Estimates, from a fitted model

Columns: ML-estimated formation enthalpy [eV per atom]; ML-estimated volume per atom [Å³]; ML-estimated bulk modulus K [GPa]; ML-estimated total thermal conductivity [W/(cm K)]; ML-estimated Debye characteristic temperature [K]
CdPbSe3 = -0.42 26.4 45.8 0.0065 169
F6Rb2Ti = -3.44 16.41 24.2 0.0165 251
Li2SO3 = -2.01 11.40 37.4 0.0247 456
AgH2NO3 = -0.41 11.27 21.0 0.0083 207
NaPr0.92La0.08F4 = -3.97 13.74 72 0.0299 359
TiAs2 = -0.71 16.80 125 0.059 442
NdNa = 0.05 37.4 17.7 0.244 162
LiH6PO3F6 = -1.95 9.79 18.9 0.0096 335